ML estimates for possibly hypothetical materials (not simulated directly).

When the (110) LuCd₂In₅CuAg₄Sn₂ surface in Fmm2 is calculated with ML-RPBE, the DFT-RPBE adsorption energy E_ads of O is -0.51 eV.
We ran ML-RPBE on the (101̄2) MnAl₂Ga surface in P6₃/mmc and found that its DFT-RPBE adsorption energy E_ads of H is -0.16 eV.
We ran ML-RPBE on the (112̄0) TlSn₂Pt₁₇ surface in P3m1 and found that its DFT-RPBE adsorption energy E_ads of O is 1.32 eV.
When the (010) BaFeSn₄ surface in Cmcm is calculated with ML-RPBE, the *CO adsorption energy ΔE from RPBE is -0.33 eV.